## niobium iron phosphide Nb4FeP (P4/nbm, #125), (101) surface plane
ML-RPBE results
adsorption energy of O by RPBE: -2.2 eV

## C4H4CuN4O6(001) surface (Pmna, #53)
an ML model of the study of adsorption in HSE06 (starting from r2SCAN's structures) results
adsorption energy of H by HSE06: -0.1 eV

## strontium nickel sulfide SrNiS2 (P4/nmm, #129), (001) surface plane
ML-RPBE results
adsorption energy of H by RPBE: 0.6 eV

## palladium thallium arsenide Pd3TlAs (P4mm, #99), (001) surface plane
an ML model of the study of adsorption in HSE06 (starting from r2SCAN's structures) results
adsorption energy of H by HSE06: -0.1 eV

## Nb2O5 (Pmmn), (012) surface
ML-DFT (r2SCAN) results
adsorption energy of H by r2SCAN: 0.3 eV

## Ba-Mg-Ag compound Ba3Mg7Ag4 (C2/m, #12), (31-1) surface plane
an ML model of the study of adsorption in HSE06+D4 (starting from r2SCAN's structures) results
adsorption energy of H by HSE06+D4: -0.5 eV

## rhodium selenide Rh3Se8 (R-3, #148), (10-11) surface plane
an ML model of the study of adsorption in HSE06 (starting from r2SCAN's structures) results
adsorption energy of CO by HSE06: -1.5 eV

## titanium copper selenide Ti3CuSe (Cmcm, #63), (130) surface plane
ML-RPBE results
adsorption energy of H by RPBE: -0.9 eV

## titanium nickel silicide Ti5Ni2Si3 (R-3m, #166), (0001) surface plane
ML-RPBE results
adsorption energy of H by RPBE: -0.8 eV

## Ba-Sr-In compound Ba2Sr6In (Pm, #6), (20-1) surface plane
ML-RPBE results
adsorption energy of CO by RPBE: -1.1 eV

## Fe4CoSiB2(001) surface (I4/mcm, #140)
ML-DFT (r2SCAN) results
adsorption energy of O by r2SCAN: -0.6 eV

## Ir-Bi compound Ir2Bi (C2/m, #12), (20-1) surface plane
an ML model of the study of adsorption in HSE06 (starting from r2SCAN's structures) results
adsorption energy of O by HSE06: 1.5 eV

## hafnium zirconium boride Hf2ZrB6 (P6/mmm, #191), (10-13) surface plane
ML-DFT (r2SCAN) results
adsorption energy of N by r2SCAN: -1.9 eV

## Sr-Pd-Pt compound SrPdPt (Pnma, #62), (101) surface plane
an ML model of the study of adsorption in HSE06 (starting from r2SCAN+rVV10's structures) results
adsorption energy of O by HSE06: 0.3 eV

## Sc-Co-Pt-In compound ScCoPtIn (P-6m2, #187), (21-31) surface plane
ML-RPBE results
adsorption energy of O by RPBE: -1.3 eV

## MgCoGa (Cmcm), (010) surface
an ML model of the study of adsorption in HSE06 (starting from r2SCAN's structures) results
adsorption energy of OH by HSE06: -1.2 eV